Estimates for ideal, clean interfaces

Compound	Method	Remark	Work per unit area to separate the interface into two free surfaces [J/m^2]
Pbam Y<sub>4</sub>C<sub>5</sub>(010)/F-43m BN(110)	estimated r2SCAN+rVV10	this method failed a lab check: work of separation	2.07
Pmmn Cu<sub>3</sub>Al(021)/Ima2 Ca<sub>2</sub>Ga<sub>2</sub>O<sub>5</sub>(110)	estimated r2SCAN+rVV10	this method failed a lab check: work of separation	1.38
P6<sub>3</sub>/mcm Zr<sub>5</sub>Si<sub>3</sub>(0001)/I4/mmm Ba<sub>2</sub>ZnN<sub>2</sub>(101)	estimated r2SCAN+rVV10	this method failed a lab check: work of separation	2.17
Fm-3m LaSe(100)/P6<sub>3</sub>mc CdSe(10-10)	estimated r2SCAN+rVV10	this method failed a lab check: work of separation	0.82
P6/mmm TaB<sub>2</sub>(0001)/Pmmn TaNi<sub>3</sub>(001)	estimated r2SCAN+rVV10	-	5.3
P6/mmm TaB<sub>2</sub>(0001)/P-3m1 BaMg<sub>2</sub>Sb<sub>2</sub>(0001)	estimated r2SCAN+rVV10	this method failed a lab check: work of separation	2.16
C2/c GdNbO<sub>4</sub>(110)/Pm-3m CsHgF<sub>3</sub>(110)	estimated r2SCAN+rVV10	-	1.05
Cmcm Pd<sub>3</sub>S(111)/P6/mmm VB<sub>2</sub>(10-11)	estimated r2SCAN+rVV10	-	2.92
F-43m GaSb(110)/Pbcn MgTe<sub>2</sub>O<sub>5</sub>(001)	estimated r2SCAN+rVV10	-	0.31
Fm-3m Co2FeAl(100) on F-43m YPtSb(100)	estimated r2SCAN+rVV10	this method failed a lab check: work of separation	2.52
Im-3m Cr(110) on Fm-3m Ag(111)	estimated r2SCAN+rVV10	-	2.93
Fm-3m VH<sub>2</sub>(110)/I4/mmm In(001)	estimated r2SCAN+rVV10	-	1.48
P6<sub>3</sub>/mmc Ti<sub>2</sub>InN(0001)/F-43m ZnTe(110)	estimated r2SCAN+rVV10	this method failed a lab check: work of separation	2.32
F-43m VFeSb(110) on P4/nmm BaHfN2(001)	estimated r2SCAN+rVV10	-	0.83
Fm-3m ZrB<sub>12</sub>(100)/P4<sub>2</sub>/nmc HfO<sub>2</sub>(001)	estimated r2SCAN+rVV10	this method failed a lab check: work of separation	2.16
P4/mmm CuAu(101)/Fm-3m Ag(100)	estimated r2SCAN+rVV10	-	2.33